Machine-learning estimates, not calculations

crystal & functional & remark & result \\
\hline
CaO(100) [Fm$\bar{3}$m]/KF(100) [Fm$\bar{3}$m] interface & ML-predicted r2SCAN+rVV10 & - & work of interfacial separation 0.32 J/m2 \\
Pb(111) on MoC(10$\bar{1}$1) (tungsten carbide structure) & ML-predicted r2SCAN+rVV10 & this method has passed no lab check, and failed one on pairs that react & work of separation (WoS) 1.84 J/m2 \\
Nb(110) [Im$\bar{3}$m]/ZrSe$_{3}$(101) [P2$_{1}$/m] interface & ML-predicted r2SCAN+rVV10 & this method failed a lab check: work of separation & work of interfacial separation 2.9 J/m2 \\
Ir$_{2}$P(110) [Fm$\bar{3}$m]/RuB$_{2}$(110) [Pmmn] interface & ML-predicted r2SCAN+rVV10 & - & work of interfacial separation 4.07 J/m2 \\